- Li2Cu2TiS4 [P-4m2], neutral S vacancy, S-rich: ML-r²SCAN+rVV10 ΔE_f 4.27 eV
- In0.3125Ga0.6875As0.5625Sb0.4375/In0.875Al0.125As on GaAs(110): ML-HSE06+SOC (remark: this method failed a lab check) VBO (first layer relative to the second layer) 0.45 eV